Approximate values from a learned model (not first-principles results):

W2LuAgO8 (P2/c)
functional: ML-r²SCAN
bulk modulus B0: 110 GPa

ScCs2F5 (P4/mmm)
functional: ML-r²SCAN
electron effective mass: 2.8 m0

Zr4ThSiO12 (C2/m)
functional: ML-r2SCAN+U, with HSE06's ε∞
static dielectric constant: 22.4

Ru2Ir3Sn (Cmmm)
functional: ML-r²SCAN
enthalpy of formation: 0.03 eV atom⁻¹

Mg6Sn2Ge (P-3m1)
functional: ML-r²SCAN
electron effective mass: 0.275 m0

Al5Pd2Sr (Immm)
functional: ML-r²SCAN
shear modulus: 49 GPa

crystalline WZrC2 on amorphous ZrO2
functional: ML-r²SCAN
remark: a learned potential made the glass
unrelaxed W_sep: 2.05 J/m2

MnGe2TeIrRu2 (P4mm)
functional: ML-r²SCAN
average linear thermal expansivity at T = 300 K: 10.0 ppm/K

glassy Ti22Hf11.3O66.7
functional: ML-r2SCAN+rVV10
remark: a learned potential made the glass
mass density: 5.95 g cm⁻³

amorphous In39Al36Sn25 oxide
functional: ML-r2SCAN+rVV10
remark: a learned potential made the glass
formation energy relative to the pure elements: -2.25 eV atom⁻¹

Si2PoO6 (C2/m), (1 0 -1) face
functional: ML-r²SCAN
IP: 6.78 eV

NaTl2CrBr6 (Fm-3m)
functional: ML-r2SCAN+U
remark: without LO-TO splitting
highest phonon wavenumber at q = 0 (without LO–TO splitting): 267 cm-1